Machine-learning estimates, not calculations

[surrogate r2SCAN+rVV10] RuAl(110)/MoB(110) interface (remark: this method has passed no lab check, and failed one on pairs that react): work of separation = 4.1 J/m²
[surrogate r2SCAN+rVV10] tetragonal W5Si3(110) grown on tetragonal MoO2(100): work of separation = 2.3 J/m²
[surrogate r2SCAN+rVV10] tetragonal MnF2(100) grown on cubic CdTe(100): work of separation = 0.3 J/m²
[surrogate r2SCAN+rVV10] α-Pt2Si(100) grown on fcc Pt(110): work of separation = 3.5 J/m²
[surrogate r2SCAN+rVV10] P4/nmm PaAs2(001) on Fm-3m Pt(111): work of separation = 3.2 J/m²
[surrogate r2SCAN+rVV10] Cmcm CrB(010) on P4mm BaTiO3(100) (remark: this method failed a lab check: work of separation): work of separation = 4.7 J/m²
[surrogate r2SCAN+rVV10] Al3Sc(111)/WSi2(110) interface (remark: this method has passed no lab check, and failed one on pairs that react): work of separation = 3 J/m²
[surrogate r2SCAN+rVV10] tetragonal Cu2CdSiTe4(103) grown on tetragonal InGaSb2(100) [zincblende (110)]: work of separation = 0.6 J/m²
[surrogate r2SCAN+rVV10] D0a TaNi3(010) grown on rock-salt InTe(100): work of separation = 2.8 J/m²
[surrogate r2SCAN+rVV10] tetragonal Ba2CaWO6(110) grown on zinc-blende AlSb(100): work of separation = 1.8 J/m²
[surrogate r2SCAN+rVV10] Al(001)/W2C(111) interface (remark: this method has passed no lab check, and failed one on pairs that react): work of separation = 3.2 J/m²
[surrogate r2SCAN+rVV10] cubic TiRu(100) grown on rhombohedral NiS(11-20): work of separation = 4.1 J/m²
[surrogate r2SCAN+rVV10] cubic CoAl(110) grown on tetragonal FePd(101): work of separation = 4.1 J/m²
[surrogate r2SCAN+rVV10] hexagonal Zr(0001) grown on hexagonal AgCoO2(10-10) (remark: this method failed a lab check: work of separation): work of separation = 4.1 J/m²
[surrogate r2SCAN+rVV10] TiO2(101) (P4_2/mnm) grown on orthorhombic Y3GaO6(110): work of separation = 1.1 J/m²
[surrogate r2SCAN+rVV10] P21/c ZrO2(11-1) on Fm-3m BaSe(100): work of separation = 0.6 J/m²
[surrogate r2SCAN+rVV10] Fm-3m Au(111) on C2/m Ga2O3(100) (remark: this method failed a lab check: work of separation): work of separation = 0.6 J/m²
[surrogate r2SCAN+rVV10] hexagonal LaCu2(10-11) grown on orthorhombic RuSb2(010) (remark: this method failed a lab check: work of separation): work of separation = 1.9 J/m²
[surrogate r2SCAN+rVV10] hexagonal MoN(11-20) grown on cubic AlP(110) (remark: this method failed a lab check: work of separation): work of separation = 2 J/m²
[surrogate r2SCAN+rVV10] Hf(0001)/β-gallia-type Ga2O3(010) interface (remark: this method failed a lab check: a work of adhesion's change between two substrates): work of separation = 4.3 J/m²
[surrogate r2SCAN+rVV10] cubic CoAl(100) grown on tetragonal ZnF2(101) (remark: this method failed a lab check: work of separation): work of separation = 2.2 J/m²
[surrogate r2SCAN+rVV10] I4/mmm Sr4As2O(001) on F-43m AlP(100): work of separation = 1.4 J/m²
[surrogate r2SCAN+rVV10] Im-3m W(110) on Pnma SnSe(100) (remark: this method failed a lab check: work of separation): work of separation = 2.1 J/m²
[surrogate r2SCAN+rVV10] β-Mo2N(001) grown on orthorhombic Sr2In2O5(100) (remark: this method failed a lab check: work of separation): work of separation = 2.3 J/m²
[surrogate r2SCAN+rVV10] rhombohedral Sb(0001) grown on trigonal Ti6O(0001): work of separation = 1.9 J/m²
[surrogate r2SCAN+rVV10] TiSi2(001) (Fddd) grown on hcp Lu(0001): work of separation = 3.1 J/m²
[surrogate r2SCAN+rVV10] Fdd2 Y3Ge5(001) on Fm-3m Rh(100): work of separation = 4.2 J/m²
[surrogate r2SCAN+rVV10] cubic TiW(110) [bcc (110)] grown on cubic FeNi3(100): work of separation = 5.9 J/m²
[surrogate r2SCAN+rVV10] monoclinic Pt5Se4(001) grown on cubic BaS(100) (remark: this method failed a lab check: work of separation): work of separation = 0.8 J/m²
[surrogate r2SCAN+rVV10] cubic AuZn(100) grown on cubic antiperovskite Ca3PN(100) (remark: this method failed a lab check: work of separation): work of separation = 1.7 J/m²
[surrogate r2SCAN+rVV10] Pm-3m TbMg(100) on C2/m NbAs2(001): work of separation = 3.6 J/m²
[surrogate r2SCAN+rVV10] Cu(001) on YVO4(110) (zircon structure) (remark: this method failed a lab check: a work of adhesion's change between two substrates): work of separation = 0.8 J/m²